Calculated results with some random noise added

o-HfO2 [Pca21], H at an interstitial site and H at an interstitial site on neighbouring sites by approximate HSE06 → ε(+2/0) referenced to the valence band edge 4.55 eV
monoclinic ZrO2 [P21/c], Mg on Zr's site next to Ti on Zr's site by approximate HSE06 → 0/-2 thermodynamic level (from VBM) 1.71 eV
4H-SiC, S_C-F_i complex by approximate HSE06 → E(+1/0) − E_VBM 2.94 eV
hafnon, HfSiO4, O vacancy paired with interstitial H by approximate HSE06 → position of the -1/-2 level above the VBM 5.81 eV
α-quartz SiO2, substitutional phosphorus on the silicon sublattice beside nitrogen on the oxygen site by approximate HSE06 → transition level for +1/0 relative to the VBM 1.49 eV
Hf0.5Zr0.5O2 in hafnia's polar orthorhombic form, with Hf and Zr in alternate (001) planes, V_O defect with a single Hf vacancy as its nearest neighbour by approximate HSE06 (remark: v_Hf–v_O(-4) may not be converged) → thermodynamic -3/-4 level above the valence band 4.79 eV